Estimates from a network trained on simulations:

When the scandium gallium nitride ScGaN2 in P-3m1 is calculated with ML-HSE06, the estimated VBM–CBM gap is 2.46 eV.
When the barium lanthanum lead oxide Ba3LaPb2O9 in P-3m1 is calculated with ML-HSE06, the estimated VBM–CBM gap is 0.00 eV.
We ran ML-HSE06 on the nickel copper sulfide Ni2CuS4 in P-1 and found that its estimated VBM–CBM gap is 0.00 eV.
We ran ML-HSEsol on YSbO4 in C2/c and found that its estimated VBM–CBM gap is 4.36 eV.
When the copper niobium oxide Cu2NbO4 in I4/mmm is calculated with ML-HSE06, the estimated VBM–CBM gap is 0.00 eV.
We ran ML-HSE06 on the magnesium mercury telluride Mg3Hg4Te3 in P-43n and found that its estimated VBM–CBM gap is 0.92 eV.
We ran ML-HSE06 on Na5PI2 in R-3m and found that its estimated VBM–CBM gap is 1.73 eV.
We ran ML-PBE0 on PrBiO3 in Pnma (remark: 4f levels left out) and found that its estimated VBM–CBM gap is 4.50 eV.
We ran ML-HSE06 on Sm3Fe5O12 garnet (remark: 4f levels left out) and found that its estimated VBM–CBM gap is 3.36 eV.
We ran ML-HSE06 on CrOAt in P2_1/m and found that its estimated VBM–CBM gap is 0.97 eV.
We ran ML-HSE06 on Ge3Te2Se in C2/m and found that its estimated VBM–CBM gap is 0.29 eV.
When BaSr3Li3AgAs4 in P2_1 is calculated with ML-GW (G0W0@HSE06), the estimated VBM–CBM gap is 1.83 eV.
When Na8MnCr4Co3I7F21 in Cc is calculated with ML-HSE06, the estimated VBM–CBM gap is 2.27 eV.
We ran ML-HSE06 on Si8Mo in P2_1/c and found that its estimated VBM–CBM gap is 0.18 eV.
We ran ML-HSE06 on Pr2BiO in P4/nmm (remark: 4f levels left out) and found that its estimated VBM–CBM gap is 0.00 eV.
When Li2HgGeSe4 in Pc is calculated with ML-HSE06, the estimated VBM–CBM gap is 2.36 eV.
We ran ML-HSE06 on NdCu6O3F11 in R-3m (remark: 4f levels left out) and found that its estimated VBM–CBM gap is 0.00 eV.
When Zn2ScInS5 in R3m is calculated with ML-HSE06, the estimated VBM–CBM gap is 2.05 eV.
When RbNa3Lu2Se5 in Cmcm is calculated with ML-HSE06, the estimated VBM–CBM gap is 3.06 eV.
When the gold rhodium sulfide AuRh2S4 in Fd-3m is calculated with ML-HSE06, the estimated VBM–CBM gap is 0.00 eV.
When the lanthanum chromium tantalum selenide LaCr2Ta2Se8 in Imm2 is calculated with ML-HSE06, the estimated VBM–CBM gap is 0.16 eV.
When Sr2La3CoCr4Se15 in P1 is calculated with ML-HSE06, the estimated VBM–CBM gap is 0.04 eV.
When the gallium iron carbide Ga2FeC2 in C2/m is calculated with ML-HSE06, the estimated VBM–CBM gap is 0.00 eV.
When TiTa4C5 in Cmmm is calculated with ML-HSE06, the estimated VBM–CBM gap is 0.00 eV.
When Fr11La13N2As23 in Pm is calculated with ML-HSE06, the estimated VBM–CBM gap is 0.34 eV.
We ran ML-HSE06 on the barium hafnium tungsten sulfide BaHfW3S10 in P2_1 and found that its estimated VBM–CBM gap is 1.96 eV.
We ran ML-HSE06 on the potassium copper selenide KCuSe4 in P2/c and found that its estimated VBM–CBM gap is 1.38 eV.
We ran ML-HSE06 on NaHgSbO4 in Imma and found that its estimated VBM–CBM gap is 2.12 eV.
We ran ML-HSE06 on K9AsP2S12O48 in P-1 and found that its estimated VBM–CBM gap is 5.96 eV.
When the calcium tin sulfide Ca2SnS3 in Immm is calculated with ML-G0W0 with spin-orbit coupling, the estimated VBM–CBM gap is 1.96 eV.
When KNaAl2Te2Se2 in P-1 is calculated with ML-HSE06, the estimated VBM–CBM gap is 3.11 eV.
We ran ML-HSE06 on Cs2VAs2 in Ibam and found that its estimated VBM–CBM gap is 0.48 eV.